# Predictions of a model fitted to DFT for possibly hypothetical materials (not calculations)

Formula, Theory, Remark, Valence band step from KNbO3 to PbTiO3 [eV]
PbTiO3/KNbO3 on PbSnO3(001), an ML model of a dielectric-dependent hybrid + SOC, this method failed a lab check, 0.8